Approximate values from a learned model for known or invented materials (not first-principles results)

hexagonal Tb2CBi [P63/mmc, hexagonal] / ML-DFT (r2SCAN) (remark: 4f levels left out) / predicted E_gap 0.0 eV